{"formula": "AgIn5Hf2(BiO3)8", "sg": "P-1", "xc": "ML-DFT (r2SCAN)", "cohesive energy of the solid [eV atom⁻¹]": 4.68}
{"formula": "NbP2 (niobium diphosphide)", "sg": "C2/m", "xc": "ML-DFT (r2SCAN)", "cohesive energy of the solid [eV atom⁻¹]": 5.24}
{"formula": "Ti2ReSiC", "sg": "Pnma", "xc": "ML-DFT (r2SCAN)", "cohesive energy of the solid [eV atom⁻¹]": 6.63}
{"formula": "CdSnS", "sg": "P21/m", "xc": "ML-r2SCAN+rVV10", "cohesive energy of the solid [eV atom⁻¹]": 2.97}
{"formula": "Sn4PSe3", "sg": "Amm2", "xc": "ML-r2SCAN+rVV10", "cohesive energy of the solid [eV atom⁻¹]": 3.48}
{"formula": "Ru3Ag6In2", "sg": "C2/m", "xc": "ML-DFT (r2SCAN)", "cohesive energy of the solid [eV atom⁻¹]": 3.60}
{"formula": "Sr2HfSiO6", "sg": "Fm-3m", "xc": "ML-DFT (r2SCAN)", "cohesive energy of the solid [eV atom⁻¹]": 6.57}
{"formula": "Cs9Co4Sb7", "sg": "P-1", "xc": "ML-DFT (r2SCAN)", "cohesive energy of the solid [eV atom⁻¹]": 2.52}
{"formula": "Li3SnTe", "sg": "P4/nmm", "xc": "ML-r2SCAN+rVV10", "cohesive energy of the solid [eV atom⁻¹]": 2.91}
{"formula": "Sc4RuRh3", "sg": "Pmmm", "xc": "ML-DFT (r2SCAN)", "cohesive energy of the solid [eV atom⁻¹]": 5.82}
{"formula": "CoOs2Au2Al4", "sg": "I4mm", "xc": "ML-DFT (r2SCAN)", "cohesive energy of the solid [eV atom⁻¹]": 5.14}
{"formula": "BaSn4Hg", "sg": "F-43m", "xc": "ML-DFT (r2SCAN)", "cohesive energy of the solid [eV atom⁻¹]": 2.76}
{"formula": "NiAu2PtAl4", "sg": "R-3m", "xc": "ML-DFT (r2SCAN)", "cohesive energy of the solid [eV atom⁻¹]": 4.52}
{"formula": "ordered Sc2Mg0.5Zn2.5", "sg": "P4/mmm", "xc": "ML-DFT (r2SCAN)", "cohesive energy of the solid [eV atom⁻¹]": 2.85}
{"formula": "Sc8Pd3Ru2Au3", "sg": "P-3m1", "xc": "ML-DFT (r2SCAN)", "cohesive energy of the solid [eV atom⁻¹]": 5.04}
{"formula": "Sc3Mg3Ag2", "sg": "R32", "xc": "ML-DFT (r2SCAN)", "cohesive energy of the solid [eV atom⁻¹]": 2.95}
{"formula": "ScZrGe", "sg": "P-62m", "xc": "ML-DFT (r2SCAN)", "cohesive energy of the solid [eV atom⁻¹]": 5.31}
{"formula": "TlNaAl2Se4", "sg": "R-3m", "xc": "ML-r2SCAN+rVV10", "cohesive energy of the solid [eV atom⁻¹]": 3.72}
{"formula": "Li2Ta3PdRhAu", "sg": "F-43m", "xc": "ML-DFT (r2SCAN)", "cohesive energy of the solid [eV atom⁻¹]": 5.30}
{"formula": "B2S3 (diboron trisulfide)", "sg": "Cm", "xc": "ML-DFT (r2SCAN)", "cohesive energy of the solid [eV atom⁻¹]": 4.72}
{"formula": "Ca4PI5", "sg": "C2/m", "xc": "ML-DFT (r2SCAN)", "cohesive energy of the solid [eV atom⁻¹]": 3.59}
{"formula": "Nb3VCo4", "sg": "P4/mmm", "xc": "ML-DFT (r2SCAN)", "cohesive energy of the solid [eV atom⁻¹]": 5.50}
{"formula": "VPd5Pt6", "sg": "Immm", "xc": "ML-DFT (r2SCAN)", "cohesive energy of the solid [eV atom⁻¹]": 5.16}
{"formula": "C10H8In2CdN2", "sg": "C2/c", "xc": "ML-r2SCAN+rVV10", "cohesive energy of the solid [eV atom⁻¹]": 4.92}
{"formula": "CuSi64Ir4", "sg": "R3", "xc": "ML-DFT (r2SCAN)", "cohesive energy of the solid [eV atom⁻¹]": 4.76}
{"formula": "Mn2Ni2InPtAl2", "sg": "P-4m2", "xc": "ML-DFT (r2SCAN)", "cohesive energy of the solid [eV atom⁻¹]": 4.35}
{"formula": "V2Ga3Pt3", "sg": "Pmmm", "xc": "ML-DFT (r2SCAN)", "cohesive energy of the solid [eV atom⁻¹]": 4.94}
{"formula": "La3RuAg", "sg": "Pnma", "xc": "ML-DFT (r2SCAN)", "cohesive energy of the solid [eV atom⁻¹]": 4.50}
{"formula": "Mg3In2Sc", "sg": "P4/mmm", "xc": "ML-DFT (r2SCAN)", "cohesive energy of the solid [eV atom⁻¹]": 2.53}
{"formula": "CaMg2In2Br7", "sg": "C2/m", "xc": "ML-r2SCAN+rVV10", "cohesive energy of the solid [eV atom⁻¹]": 3.27}
{"formula": "Y2Mg4Si3Se", "sg": "P2/c", "xc": "ML-DFT (r2SCAN)", "cohesive energy of the solid [eV atom⁻¹]": 3.86}
{"formula": "NaGdOs3Si3", "sg": "P4/nmm", "xc": "ML-DFT (r2SCAN)", "cohesive energy of the solid [eV atom⁻¹]": 6.02}